Machine-learning estimates for possibly hypothetical materials.

Formula  Space group  Theory  Reflectance (λ = 550 nm) [%]
orthorhombic Y3Zr15Al6Zn18Os  Amm2  ML-r²SCAN  55.4
tetragonal BaPdZn3  I4mm  ML-r²SCAN  66.7